# A fitted model's guesses for materials that may not exist (not first-principles results)

Calculations on Cs6Si2Ge3Pb in P2 (temperature: 300) with ML-r²SCAN yield a mean lattice thermal conductivity with one isotope of each element at 300 K by the Boltzmann equation in r2SCAN of 0.240 W/(m K).
Calculations on Bi2MgSnO6 in R3 (temperature: 300 K) with ML-r²SCAN yield an isotopically pure lattice thermal conductivity of 3.3 W/(m K).
With ML-r2SCAN+rVV10, we obtain for BaSn2O3 in P21/c (temperature: 300) a mean lattice thermal conductivity with one isotope of each element at 300 K by the Boltzmann equation in r2SCAN of 1.50 W/(m K).
With ML-r²SCAN, we obtain for HfSc16Pd7O33 in P-1 (temperature: 300 K) an isotopically pure lattice thermal conductivity of 7.6 W/(m K).
With ML-r2SCAN+rVV10, we obtain for Ag4Sn3PbBr12Cl4 in P21 (at 300 K) an isotopically pure lattice thermal conductivity of 0.240 W/(m K).
With ML-r2SCAN+rVV10, we obtain for AgAl5Te8 in P-42m (temperature: 300 K) an isotopically pure lattice thermal conductivity of 2.72 W/(m K).
Calculations on BiMnAlO5 in Pbam (temperature: 300 K) with ML-r2SCAN+U yield an isotopically pure lattice thermal conductivity of 5.5 W/(m K).
With ML-r²SCAN, we obtain for ZnAl4SiP6 in C222 (temperature: 300) a mean lattice thermal conductivity with one isotope of each element at 300 K by the Boltzmann equation in r2SCAN of 38 W/(m K).
With ML-r²SCAN, we obtain for CaZrTi2O7 in C2 (temperature: 300 K) an isotopically pure lattice thermal conductivity of 2.21 W/(m K).
With ML-r2SCAN+rVV10, we obtain for LiCd2InS4 in Cm a mean lattice thermal conductivity with one isotope of each element at 300 K by the Boltzmann equation in r2SCAN of 4.6 W/(m K).
With ML-r2SCAN+U, we obtain for SnMoPbO6 in P63/m (at 300 K) an isotopically pure lattice thermal conductivity of 1.50 W/(m K).
With ML-r2SCAN+rVV10, we obtain for HgGe2Te2S2 in C2/m (temperature: 300 K) an isotopically pure lattice thermal conductivity of 1.39 W/(m K).